Machine-learning estimates, not calculations

According to ML-predicted r2SCAN+rVV10, hexagonal Ru(0001) on top of monoclinic Co2Al9(001) has a work of separation of 4.67 J/m².